# Values estimated by a neural network for possibly hypothetical materials (not first-principles results)

- ScGaV2O8 (P-3m1): ML-r²SCAN shifted to the HSE06 gap with spin–orbit coupling energy at which direct absorption first reaches 10 per micrometre 4.75 eV
- triclinic KNa2Sb3O9 (P-1, triclinic): ML-r²SCAN highest infrared intensity among the vibrational modes 870 km/mol
- tetragonal Co2PdSi2 (P4/mbm, tetragonal): ML-r²SCAN maximum spin moment within an atomic sphere 0.42 μB
- tetragonal ScZn9Cu2Hg2 (P4mm, tetragonal): ML-r²SCAN imaginary part of the interband dielectric function at 1.5 eV 30.9